HoCrP (space group P-6m2) was studied in ML-r2SCAN meta-GGA, where its direction-averaged coefficient of linear thermal expansion (CLTE) at 300 K equals 10.4 ppm/K.

Within ML-r2SCAN, quasi-harmonic to first order, Au₅Ti₆ (space group I4̄2d, no. 122) is found to have a mean linear thermal expansion coefficient at 300 K from r2SCAN of 10.4 ppm/K.

Within ML-r2SCAN, quasi-harmonic to first order, LiBa3Y3Si6O20 (space group Ama2) is found to have a mean linear thermal expansion coefficient at 300 K from r2SCAN of 6.7 ppm/K.

C₃₀H₃₀O₄ (space group C2/m, no. 12) was studied in ML-r2SCAN meta-GGA, where its direction-averaged coefficient of linear thermal expansion (CLTE) at 300 K equals 22.1 ppm/K.

ZnBiLaO₄ (space group Pca2₁, no. 29) was studied in ML-r2SCAN meta-GGA, where its direction-averaged coefficient of linear thermal expansion (CLTE) at 300 K equals 8.3 ppm/K.

Within ML-r2SCAN, quasi-harmonic to first order, FeZn₃Mn₃La₅ (space group P6̄2m, no. 189) is found to have a mean linear thermal expansion coefficient at 300 K from r2SCAN of 14.9 ppm/K.

Zr₂ScN₃ (space group P3̄m1, no. 164) was studied in ML-r2SCAN, quasi-harmonic to first order, where its mean linear thermal expansion coefficient at 300 K from r2SCAN equals 6.8 ppm/K.

Within ML-r2SCAN, quasi-harmonic to first order, Mn₃CaN₄ (space group R3̄m, no. 166) is found to have a mean linear thermal expansion coefficient at 300 K from r2SCAN of 10.2 ppm/K.

PaNiTlS₃ (space group Cmcm, no. 63) was studied in ML-r2SCAN+rVV10, where its direction-averaged coefficient of linear thermal expansion (CLTE) at 300 K equals 15.4 ppm/K.

Within ML-r2SCAN, quasi-harmonic to first order, ScLaSe₂ (space group R3̄m, no. 166) is found to have a mean linear thermal expansion coefficient at 300 K from r2SCAN of 12.8 ppm/K.

Cu₇GdO₄ (space group Pmma, no. 51) was studied in ML-r2SCAN, quasi-harmonic to first order, where its mean linear thermal expansion coefficient at 300 K from r2SCAN equals 7.5 ppm/K.

Within ML-r2SCAN+rVV10, Ga₂MnSe₃S (space group P1, no. 1) is found to have a direction-averaged coefficient of linear thermal expansion (CLTE) at 300 K of 7.6 ppm/K.

Within ML-r2SCAN, quasi-harmonic to first order, MoRh2Cu (space group Pmc21) is found to have a mean linear thermal expansion coefficient at 300 K from r2SCAN of 9.1 ppm/K.

Within ML-r2SCAN meta-GGA, Pd₆LaSi₃ (space group P6₃/m, no. 176) is found to have a direction-averaged coefficient of linear thermal expansion (CLTE) at 300 K of 12.0 ppm/K.

In₃Cr₆Y₆N₅ (space group P4₂/mnm, no. 136) was studied in ML-r2SCAN, quasi-harmonic to first order, where its mean linear thermal expansion coefficient at 300 K from r2SCAN equals 9.6 ppm/K.

Os₄NdB₄ (space group P4₂/n, no. 86) was studied in ML-r2SCAN, quasi-harmonic to first order, where its mean linear thermal expansion coefficient at 300 K from r2SCAN equals 4.9 ppm/K.

Within ML-r2SCAN meta-GGA, TaAs (space group P63/mmc) is found to have a direction-averaged coefficient of linear thermal expansion (CLTE) at 300 K of 7.0 ppm/K.

Within ML-r2SCAN meta-GGA, Ir₇Co (space group P6̄m2, no. 187) is found to have a direction-averaged coefficient of linear thermal expansion (CLTE) at 300 K of 6.9 ppm/K.

PdBiNd₃SrBa₂O₁₁ (space group Cc, no. 9) was studied in ML-r2SCAN meta-GGA, where its direction-averaged coefficient of linear thermal expansion (CLTE) at 300 K equals 10.6 ppm/K.

Within ML-r2SCAN, quasi-harmonic to first order, ErAlO3 (space group R-3c) is found to have a mean linear thermal expansion coefficient at 300 K from r2SCAN of 7.7 ppm/K.

TiScN₂ (space group P4/mmm, no. 123) was studied in ML-r2SCAN meta-GGA, where its direction-averaged coefficient of linear thermal expansion (CLTE) at 300 K equals 7.5 ppm/K.

Within ML-r2SCAN, quasi-harmonic to first order, CuCo (space group Pm3̄m, no. 221) is found to have a mean linear thermal expansion coefficient at 300 K from r2SCAN of 12.9 ppm/K.

Within ML-r2SCAN meta-GGA, Al₄SiSe₈ (space group F4̄3m, no. 216) is found to have a direction-averaged coefficient of linear thermal expansion (CLTE) at 300 K of 11.5 ppm/K.

Within ML-r2SCAN, quasi-harmonic to first order, Ga₁₀Mg₃Rb₂O₁₉ (space group R3̄m, no. 166) is found to have a mean linear thermal expansion coefficient at 300 K from r2SCAN of 8.1 ppm/K.